Learned estimates of DFT results for real and hypothetical materials (not first-principles results)

When the LaScO₃/AgNbO₃ interface grown on SrTiO₃(001) is calculated with an ML model of a dielectric-dependent hybrid+SOC (remark: this method failed a lab check), the valence band offset of LaScO₃ with respect to AgNbO₃ is -0.84 eV.

We ran ML-r2SCAN+rVV10 with HSE06 band edges on the Fm3̄m NaF(100)/C2/m Ga₂O₃(100) heterojunction and found that its valence band offset of NaF with respect to Ga₂O₃ is -1.95 eV.

We ran ML-r²SCAN on hexagonal O₃SrZn₂ (space group P6₃mc, #186) and found that its G is 31.3 GPa.

When rhombohedral Ir₂Sb₃Te₃ (space group R3̄, #148) is calculated with ML-r2SCAN+rVV10, the E_f is -0.35 eV atom⁻¹.

When monoclinic AlMg₂O₅S (space group Cc, #9) is calculated with ML-r2SCAN+U, the effective mass of holes is 7.0 m0.

We ran ML-r²SCAN on orthorhombic Fe₃Ni₆Ta₂ (space group Pbcm, #57) and found that its plasma frequency is 2.46 eV.

We ran an ML model of a dielectric-dependent hybrid+SOC on the β-AlIn₀.₅Ga₀.₅O₃/β-Al₁.₅In₀.₂₅Ga₀.₂₅O₃ interface grown on β-Al₁.₅In₀.₅O₃(001) (remark: this method failed a lab check) and found that its valence band offset of β-AlIn₀.₅Ga₀.₅O₃ with respect to β-Al₁.₅In₀.₂₅Ga₀.₂₅O₃ is 0.33 eV.

We ran ML-r²SCAN on a (0001)-oriented surface of trigonal Au₂Li₃Sc₄ (space group P3̄m1, #164) and found that its work function is 2.76 eV.

We ran ML-r²SCAN on a neutral Si vacancy in Ta11Si8 (space group Pnma) (Si-rich) and found that its energy of formation is 1.93 eV.

When In0.125Ga0.875Sb/AlSb on InP(001) is calculated with ML-HSE06+SOC (remark: this method failed a lab check), the valence band offset of In₀.₁₂₅Ga₀.₈₇₅Sb with respect to AlSb is 0.52 eV.

When B₃₂Co₅₈Ga₁₀ metallic glass is calculated with ML-r²SCAN (remark: a learned potential made the glass), the mass per unit volume is 7.92 g/cm³.

When GaSe monolayer supported on Re(0001) is calculated with ML-r2SCAN+rVV10 with HSE06 band edges (remark: this method failed a lab check), the n-type SBH is 0.74 eV.

We ran ML-r²SCAN on a neutral lanthanum-site vacancy (V(La)) in monoclinic LaPd₄Y₃ (space group Pm, #6) (La-rich conditions) and found that its energy of formation is 2.81 eV.

We ran ML-r2SCAN with HSE06's shift on a-La₀.₇₉Zr₀.₂₁OxNy (N/(N+O) = 0.5) (remark: a learned potential made the glass; this method failed a lab check) and found that its estimated Tauc gap is 2.76 eV.

When orthorhombic B₂O₆Te (space group P2₁2₁2₁, #19) is calculated with ML-r²SCAN, the high-frequency dielectric constant is 3.06.

When orthorhombic Ca₈Ga₂Sn (space group Imm2, #44) is calculated with ML-r²SCAN, the estimated band gap is 0.00 eV.

When a (100)-oriented surface of monoclinic CrO₉Sr₃ (space group C2/c, #15) is calculated with ML-RPBE, the hydrogen adsorption energy calculated with the RPBE functional is -1.49 eV.

When hexagonal NiSnY (space group P6̄2m, #189) is calculated with ML-r²SCAN, the G is 58 GPa.

When rhombohedral B₂O₆RuV (space group R3̄, #148) is calculated with ML-r²SCAN, the static k value is 10.1.

When a (111)-oriented surface of cubic ordered Ga₀.₅In₀.₅ (space group Pm3̄m, #221) is calculated with ML-r²SCAN, the work function is 4.04 eV.

We ran an ML model of the study of adsorption in HSE06 (starting from r2SCAN's structures) on a (010)-oriented surface of orthorhombic CdCu₂S₄Sr (space group Pmn2₁, #31) and found that its S adsorption energy (HSE06) is 0.62 eV.

We ran ML-HSE on zirconium-site aluminum (Al(Zr)) in trigonal GeO₄Zr (space group P3₁21, #152) (remark: further charges may be stable) and found that its (0/-) charge transition level above the VBM is 1.39 eV.

We ran ML-r2SCAN+rVV10 with HSE06 band edges on the Fd3̄m La₂Zr₂O₇(110)/R3m GeTe(112̄0) heterojunction, coincidence cell 2 and found that its valence band offset of La₂Zr₂O₇ with respect to GeTe is -3.13 eV.

When triclinic Ag₂Au₄Pd₅ (space group P1̄, #2) is calculated with ML-r²SCAN, the G is 41.0 GPa.